# Neural-network predictions for materials that may not exist (not calculations)

crystal; space group; functional; remark; result
cubic ZnS(110)/BiNbO4(100) interface; -; ML-r²SCAN+rVV10 with HSE06 band edges; -; valence offset (film less substrate) 1.59 eV
Ba6Er2Ga4O15; C2/m; ML-r2SCAN; -; mean lattice thermal conductivity with one isotope of each element at 300 K by the Boltzmann equation in r2SCAN 1.40 W/(m K)
Cu2FeCo9; I4/m; ML-r2SCAN; -; estimated band gap 0.00 eV
Dy4MgS7; C2/m; ML-r²SCAN+rVV10; without LO-TO splitting; highest zone-center phonon frequency 366 cm-1